Approximate values from a learned model for real and hypothetical materials (not calculations)

We ran ML-r2SCAN on a neutral Al vacancy in SrAlSn (Pnma) (aluminum-rich environment) and found that its defect formation energy is 0.12 eV. We ran ML-r2SCAN, quasi-harmonic to first order on Y12Al10CuAu (Pnn2) and found that its average linear CTE at 300 K (r2SCAN) is 11.4 ppm/K. We ran ML-r2SCAN with HSE06 band edges on TiIr3 on top of AlGaN2 (000-1) (remark: this method failed a lab check) and found that its n-type barrier height is 2.14 eV. When LuS (100) [Fm-3m]/ZnGa2O4 (111) [Fd-3m], fit 2 is calculated with ML-r2SCAN+rVV10 (remark: this method failed a lab check), the interface separation energy is 2.82 J m-2.